La6ZnRu2Pt (R-3m) | ML-DFT (r2SCAN) | plasma frequency 2.61 eV
HfRu₈Si₇ (R3̄m) | ML-DFT (r2SCAN) | plasma frequency 3.50 eV
Ni₆Pd₆Sr (Immm) | ML-DFT (r2SCAN) | plasma frequency 3.85 eV
Au2AgGa (I-4) | ML-DFT (r2SCAN) | plasma frequency 5.14 eV
ScPdSn2 (Cmcm) | ML-DFT (r2SCAN) | plasma frequency 3.76 eV
AgAu₃La₃ (Imm2) | ML-DFT (r2SCAN) | plasma frequency 3.23 eV
Dy4SnAs2Te (I-4m2) | ML-r2SCAN+rVV10 | plasma frequency 2.23 eV
Cu₃NiSe₂Te₂ (Cmm2) | ML-DFT (r2SCAN) | plasma frequency 3.33 eV
Hf₂PdY₃ (P4/mmm) | ML-DFT (r2SCAN) | plasma frequency 3.18 eV
Mo₄NbZn (P4/mmm) | ML-DFT (r2SCAN) | plasma frequency 4.72 eV
AgGa₃La₂Pt₄ (P4̄m2) | ML-DFT (r2SCAN) | plasma frequency 4.05 eV
B₆Co₂La₅ (R3̄m) | ML-DFT (r2SCAN) | plasma frequency 2.04 eV
AlZn₂Zr₂ (I4/mmm) | ML-DFT (r2SCAN) | plasma frequency 4.04 eV
C₂Ga₂HfNb₃ (R3m) | ML-DFT (r2SCAN) | plasma frequency 3.61 eV
Ba₄La₃P₄Zr (I4̄) | ML-DFT (r2SCAN) | plasma frequency 1.24 eV
Ag₃AuLa₂ (P4/mmm) | ML-DFT (r2SCAN) | plasma frequency 4.51 eV
Ir₆TiZn (P4/mmm) | ML-DFT (r2SCAN) | plasma frequency 5.12 eV
AlPd₁₂Sc₃ (P4/mmm) | ML-DFT (r2SCAN) | plasma frequency 3.80 eV
CGaY₃ (Imma) | ML-DFT (r2SCAN) | plasma frequency 0.68 eV
IrRhSc₂ (Fm3̄m) | ML-DFT (r2SCAN) | plasma frequency 3.70 eV
Ga₂RhSr₂ (C2/m) | ML-DFT (r2SCAN) | plasma frequency 2.94 eV
B₆Cu₃Ga₈Pt₂W₄ (P2/m) | ML-DFT (r2SCAN) | plasma frequency 3.50 eV
PdSiTe₂ (I4̄2d) | ML-DFT (r2SCAN) | plasma frequency 1.70 eV
AuNi₄Y (F4̄3m) | ML-DFT (r2SCAN) | plasma frequency 3.24 eV
FeV₇ (Fm3̄m) | ML-DFT (r2SCAN) | plasma frequency 5.57 eV
BiIn7GeO8 (F-43m) | ML-DFT (r2SCAN) | plasma frequency 1.44 eV
LiMgV (Imma) | ML-DFT (r2SCAN) | plasma frequency 2.87 eV
AlCo₃Fe₄ (Immm) | ML-DFT (r2SCAN) | plasma frequency 5.72 eV
AlRh₂Si (Fm3̄m) | ML-DFT (r2SCAN) | plasma frequency 5.84 eV
Co₂ZnZr₈ (C2/m) | ML-DFT (r2SCAN) | plasma frequency 2.09 eV
Co₂Ge₃Ni₄ (Pnma) | ML-DFT (r2SCAN) | plasma frequency 2.60 eV
CaYPdGa (F-43m) | ML-DFT (r2SCAN) | plasma frequency 5.10 eV